Estimates from a network trained on simulations for materials that may not exist:

formula  symmetry  system  method  lattice thermal conductivity without isotope scattering [W/m·K]
Bi2MgCa2  No. 36  absolute temperature 300 K  ML-r²SCAN+rVV10  1.35
Be2HgTe3  No. 9  absolute temperature 300 K  ML-r²SCAN+rVV10  3.00